Surrogate-model predictions

Formula & Method & Remark & Work of separation [J/m²] \\
\hline
film of Pd3S(110) [Cmcm] on SnS2(0001) [P-3m1] & ML-estimated r2SCAN+rVV10 & this method failed a lab check: work of separation & 1.1 \\
film of TmTl(100) [Pm-3m] on PbBrF(001) [P4/nmm] & ML-estimated r2SCAN+rVV10 & this method failed a lab check: work of separation & 1.6 \\
film of Ni(100) [Fm-3m] on AlN(11-20) [P63mc] & ML-estimated r2SCAN+rVV10 & this method failed a lab check: work of separation & 2.3 \\
film of Mo(110) [Im-3m] on ScVO4(100) [I41/amd] & ML-estimated r2SCAN+rVV10 & this method failed a lab check: work of separation & 1.6 \\
film of WB(001) [I41/amd] on CaCd2As2(0001) [P-3m1] & ML-estimated r2SCAN+rVV10 & this method failed a lab check: work of separation & 1.2 \\
C2/m NbAs2(001) on Pmmn Cu3Al(100) & ML-estimated r2SCAN+rVV10 & - & 2.8 \\
film of Ca2Ta2O7(110) [Fd-3m] on SrZrO3(110) [Pm-3m] & ML-estimated r2SCAN+rVV10 & - & 1.2 \\
Fm-3m HfO2(111) on Pnma TcP3(100) & ML-estimated r2SCAN+rVV10 & - & 0.9 \\
film of WN(0001) [P-6m2] on CuInTe2(110) [I-42d] & ML-estimated r2SCAN+rVV10 & this method failed a lab check: work of separation & 2.3 \\
Sr(111) on WO2(111) (tugarinovite structure) & ML-estimated r2SCAN+rVV10 & this method has passed no lab check, and failed one on pairs that react & 1.8 \\
Pm-3m ZrRu(110) on F-43m LiZnP(110) & ML-estimated r2SCAN+rVV10 & this method failed a lab check: work of separation & 2.6 \\
film of TaRu(101) [P4/mmm] on YSi2(001) [I41/amd] & ML-estimated r2SCAN+rVV10 & - & 3.5 \\
P6222 NbSi2(10-10) on P4/mbm V3B2(201) & ML-estimated r2SCAN+rVV10 & - & 4.2 \\
film of Mo2N(001) [I41/amd] on HfGe2(001) [Cmcm] & ML-estimated r2SCAN+rVV10 & - & 2.7 \\
film of LaSb(100) [Fm-3m] on NiSb2(101) [Pnnm] & ML-estimated r2SCAN+rVV10 & - & 1.2 \\
CuZn(110) on corundum-type In2O3(01−12) & ML-estimated r2SCAN+rVV10 & this method failed a lab check: a work of adhesion's change between two substrates & 1.6 \\
film of NdCd(111) [Pm-3m] on Si2N2O(100) [Cmc21] & ML-estimated r2SCAN+rVV10 & this method failed a lab check: work of separation & 3 \\
film of TiB2(10-12) [P6/mmm] on Ti(10-11) [P63/mmc] & ML-estimated r2SCAN+rVV10 & - & 5.7 \\
film of Ti(10-10) [P63/mmc] on HoTl(111) [Pm-3m] & ML-estimated r2SCAN+rVV10 & - & 2.9 \\
film of Te(10-10) [P3121] on BaSi2O5(100) [Pnma] & ML-estimated r2SCAN+rVV10 & - & 0.3 \\
film of V(110) [Im-3m] on LaAsTe(100) [Pnma] & ML-estimated r2SCAN+rVV10 & this method failed a lab check: work of separation & 2.4 \\
film of PdTe(0001) [P63/mmc] on Na2S(111) [Fm-3m] & ML-estimated r2SCAN+rVV10 & this method failed a lab check: work of separation & 0.7 \\
film of TiSi(001) [Pnma] on TbVO4(100) [I41/amd] & ML-estimated r2SCAN+rVV10 & this method failed a lab check: work of separation & 1.6 \\
film of V(110) [Im-3m] on Lu2WO6(001) [P2/c] & ML-estimated r2SCAN+rVV10 & this method failed a lab check: work of separation & 3.4 \\
film of Ru(0001) [P63/mmc] on BaS(100) [Fm-3m] & ML-estimated r2SCAN+rVV10 & this method failed a lab check: work of separation & 1.2 \\
R32 Ni3S2(10-11) on I41md TaAs(001) & ML-estimated r2SCAN+rVV10 & - & 3.5 \\
film of Ag(100) [Fm-3m] on CoAl(111) [Pm-3m] & ML-estimated r2SCAN+rVV10 & - & 2.7 \\
Fm-3m Pt(111) on P21/c NdSe2(10-2) & ML-estimated r2SCAN+rVV10 & this method failed a lab check: work of separation & 2.1 \\
Fd-3m MgCu2(110) on P4/mbm Mo3B2(110) & ML-estimated r2SCAN+rVV10 & - & 3.9 \\
C2/m MgV2O6(10-1) on P63/mmc SrAgP(10-10) & ML-estimated r2SCAN+rVV10 & - & 0.5 \\
film of CuInS2(101) [I-42d] on SnSe2(0001) [P-3m1] & ML-estimated r2SCAN+rVV10 & - & 0.3 \\
film of TaP(101) [I41md] on WTe2(001) [Pmn21] & ML-estimated r2SCAN+rVV10 & - & 0.7 \\